# Values estimated by a neural network for materials that may not exist (not simulated directly)

ML-HSE06 + SOC predicts that the junction between In0.1875Al0.125Ga0.6875As and In0.0625Al0.875Ga0.0625As grown on GaSb(110) (remark: this method failed a lab check) has a valence band discontinuity ΔEv (positive if higher in In0.1875Al0.125Ga0.6875As) of 0.33 eV.
ML-HSE06 + SOC predicts that the junction between In0.8125Ga0.1875As and InAs0.375P0.625 grown on In0.75Al0.25As(001) (remark: this method failed a lab check) has a valence band discontinuity ΔEv (positive if higher in In0.8125Ga0.1875As) of 0.25 eV.
ML-HSE06 + SOC predicts that In0.75Al0.1875Ga0.0625As/In0.1875Al0.8125As0.75Sb0.25 on InP(110) (remark: this method failed a lab check) has a valence band discontinuity ΔEv (positive if higher in In0.75Al0.1875Ga0.0625As) of 0.10 eV.
ML-HSE06 + SOC gives the junction between In0.3125Al0.6875As and GaAs0.4375Sb0.5625 grown on InP(001) (remark: this method failed a lab check) a valence band discontinuity ΔEv (positive if higher in In0.3125Al0.6875As) of -0.76 eV.
ML-HSE06 + SOC predicts that Ge/Si0.40625Ge0.59375 on Si0.59375Ge0.40625(001) (remark: this method failed a lab check) has a valence band discontinuity ΔEv (positive if higher in Ge) of 0.44 eV.
ML-HSE06 + SOC gives the junction between In0.375Ga0.625P0.5Sb0.5 and InP grown on GaAs(001) (remark: this method failed a lab check) a valence band discontinuity ΔEv (positive if higher in In0.375Ga0.625P0.5Sb0.5) of 0.86 eV.
ML-HSE06 + SOC gives the junction between Zn0.5Cd0.5S and ZnSe grown on Ge(001) (remark: this method failed a lab check) a valence band discontinuity ΔEv (positive if higher in Zn0.5Cd0.5S) of -0.61 eV.
ML-HSE06 + SOC gives the junction between AlP0.25Sb0.75 and AlAs0.25P0.3125Sb0.4375 grown on InP(001) (remark: this method failed a lab check) a valence band discontinuity ΔEv (positive if higher in AlP0.25Sb0.75) of 0.30 eV.
ML-HSE06 + SOC predicts that the junction between CdTe and MgS0.5625Te0.4375 grown on In0.375Ga0.625As(001) (remark: this method failed a lab check) has a valence band discontinuity ΔEv (positive if higher in CdTe) of 1.15 eV.
ML-HSE06 + SOC gives the junction between Ge0.875Sn0.125 and Si0.6875Ge0.3125 grown on Si(001) (remark: this method failed a lab check) a valence band discontinuity ΔEv (positive if higher in Ge0.875Sn0.125) of 0.99 eV.
ML-HSE06 + SOC gives the junction between Cd0.375Mg0.625Te and Cd0.8125Mg0.1875Se0.125Te0.875 grown on CdTe(001) (remark: this method failed a lab check) a valence band discontinuity ΔEv (positive if higher in Cd0.375Mg0.625Te) of -0.25 eV.
ML-HSE06 + SOC gives the junction between Al0.75Ga0.25As0.9375P0.0625 and GaAs0.1875P0.8125 grown on Ge(110) (remark: this method failed a lab check) a valence band discontinuity ΔEv (positive if higher in Al0.75Ga0.25As0.9375P0.0625) of -0.20 eV.
ML-HSE06 + SOC predicts that the junction between AlSb and In0.1875Al0.375Ga0.4375Sb grown on In0.8125Al0.1875Sb(001) (remark: this method failed a lab check) has a valence band discontinuity ΔEv (positive if higher in AlSb) of -0.26 eV.
ML-HSE06 + SOC predicts that the junction between Si0.375Ge0.625 and ZnSe grown on Si(110) (remark: this method failed a lab check) has a valence band discontinuity ΔEv (positive if higher in Si0.375Ge0.625) of 1.21 eV.
ML-HSE06 + SOC gives the junction between CdSe0.5Te0.5 and In0.375Ga0.625As grown on InP(001) (remark: this method failed a lab check) a valence band discontinuity ΔEv (positive if higher in CdSe0.5Te0.5) of -0.15 eV.
ML-HSE06 + SOC predicts that the junction between Si0.4375Ge0.5625 and GaAs0.375P0.625 grown on Ge(110) (remark: this method failed a lab check) has a valence band discontinuity ΔEv (positive if higher in Si0.4375Ge0.5625) of 0.46 eV.
ML-HSE06 + SOC predicts that the junction between Al0.875Ga0.125As0.75P0.25 and In0.1875Al0.25Ga0.5625As grown on GaAs(001) (remark: this method failed a lab check) has a valence band discontinuity ΔEv (positive if higher in Al0.875Ga0.125As0.75P0.25) of -0.53 eV.
ML-HSE06 + SOC predicts that In0.3125Al0.6875P/ZnSe on GaSb(001) (remark: this method failed a lab check) has a valence band discontinuity ΔEv (positive if higher in In0.3125Al0.6875P) of 0.19 eV.
ML-HSE06 + SOC predicts that the junction between AlSb and In0.25Al0.0625Ga0.6875As0.1875Sb0.8125 grown on InP(001) (remark: this method failed a lab check) has a valence band discontinuity ΔEv (positive if higher in AlSb) of -0.36 eV.
ML-HSE06 + SOC gives the junction between In0.5Ga0.5Sb and Ge grown on GaAs(001) (remark: this method failed a lab check) a valence band discontinuity ΔEv (positive if higher in In0.5Ga0.5Sb) of 0.70 eV.
ML-HSE06 + SOC predicts that Al0.8125Ga0.1875Sb/In0.125Al0.875As0.125Sb0.875 on CdSe(110) (remark: this method failed a lab check) has a valence band discontinuity ΔEv (positive if higher in Al0.8125Ga0.1875Sb) of 0.09 eV.
ML-HSE06 + SOC predicts that the junction between GaP0.625Sb0.375 and AlP grown on GaP(110) (remark: this method failed a lab check) has a valence band discontinuity ΔEv (positive if higher in GaP0.625Sb0.375) of 1.68 eV.
ML-HSE06 + SOC predicts that the junction between In0.3125Ga0.6875As0.75Sb0.25 and Al0.5Ga0.5As0.5625Sb0.4375 grown on InP(001) (remark: this method failed a lab check) has a valence band discontinuity ΔEv (positive if higher in In0.3125Ga0.6875As0.75Sb0.25) of 0.15 eV.
ML-HSE06 + SOC gives the junction between In0.1875Al0.8125Sb and InP grown on Al0.875Ga0.125Sb(001) (remark: this method failed a lab check) a valence band discontinuity ΔEv (positive if higher in In0.1875Al0.8125Sb) of 0.47 eV.